gallium bismuth palladium sulfide GaBiPdS₃ (space group No. 19) by ML-DFT (r2SCAN) -> effective mass (holes) 1.19 m0
MgZn4CuO6 (space group P-6) by ML-r²SCAN+rVV10 -> effective mass (holes) 3.3 m0